- Zn3Cd6Pb10O21 (space group C2/c): ML-r²SCAN (remark: without LO-TO splitting) highest Γ-point phonon frequency 594 cm^-1
- TaMnBaN3 (space group P2_1/c, #14): ML-r²SCAN (remark: without LO-TO splitting) highest Γ-point phonon frequency 849 cm^-1
- NaVO3 (sodium metavanadate) (space group P2_1/c, #14): ML-r²SCAN (remark: without LO-TO splitting) highest Γ-point phonon frequency 997 cm^-1
- Sr5OS4 (space group I-4m2, #119): ML-r2SCAN+rVV10 (remark: without LO-TO splitting) highest Γ-point phonon frequency 340 cm^-1
- ordered In0.25Al0.75Sb (space group P-43m, #215): ML-HSEsol (remark: without LO-TO splitting) highest Γ-point phonon frequency 327 cm^-1
- NbGaSr2O6 (space group P2_1/c, #14): ML-r2SCANh (remark: without LO-TO splitting) highest Γ-point phonon frequency 847 cm^-1
- BiCoCa3O6 (space group R-3c, #167): ML-r2SCAN+U (remark: without LO-TO splitting) highest Γ-point phonon frequency 599 cm^-1
- OsLiCsH6 (space group Cm, #8): ML-r²SCAN (remark: without LO-TO splitting) highest Γ-point phonon frequency 2078 cm^-1
- SrMgF4 (space group P-3): ML-r2SCAN+rVV10 (remark: without LO-TO splitting) highest Γ-point phonon frequency 528 cm^-1
- PdIr5S8 (space group F-43m): ML-r²SCAN (remark: without LO-TO splitting) highest Γ-point phonon frequency 409 cm^-1
- BiCuIrO6 (space group Pc): ML-HSE (remark: without LO-TO splitting) highest Γ-point phonon frequency 710 cm^-1
- LuBaRbSeO6 (space group F-43m, #216): ML-r²SCAN (remark: without LO-TO splitting) highest Γ-point phonon frequency 725 cm^-1
- BiY2Na3Se6 (space group C2/m, #12): ML-r2SCAN+rVV10 (remark: without LO-TO splitting) highest Γ-point phonon frequency 211 cm^-1
- Gd2HgO4 (space group C2/m): ML-r2SCAN+U (remark: without LO-TO splitting) highest Γ-point phonon frequency 667 cm^-1
- CuSr2O2F2 (space group I4/mmm, #139): ML-PBEsol+U (remark: without LO-TO splitting) highest Γ-point phonon frequency 502 cm^-1
- CdMg14CuO16 (space group Pmmm, #47): ML-r2SCAN+U (remark: without LO-TO splitting) highest Γ-point phonon frequency 638 cm^-1
- BiPdF6 (space group I-4, #82): ML-r²SCAN (remark: without LO-TO splitting) highest Γ-point phonon frequency 536 cm^-1
- Be2PdBr6 (space group Pca21): ML-r2SCANh (remark: without LO-TO splitting) highest Γ-point phonon frequency 635 cm^-1
- Si2As2O7 (space group P3): ML-HSE (remark: without LO-TO splitting) highest Γ-point phonon frequency 1142 cm^-1
- MnGa2S4 (space group I4/mmm, #139): ML-r2SCAN+rVV10 (remark: without LO-TO splitting) highest Γ-point phonon frequency 400 cm^-1
- Sc2V2O7 (space group Fd-3m): ML-PBEsol+U (remark: without LO-TO splitting) highest Γ-point phonon frequency 763 cm^-1
- DyLuCu2O6 (space group Pnma): ML-r2SCAN+U (remark: without LO-TO splitting) highest Γ-point phonon frequency 667 cm^-1
- Hf2NiCaO7 (space group Cmcm, #63): ML-r2SCANh (remark: without LO-TO splitting) highest Γ-point phonon frequency 803 cm^-1
- TiSbP3O12 (space group R-3, #148): ML-r2SCAN+U (remark: without LO-TO splitting) highest Γ-point phonon frequency 1268 cm^-1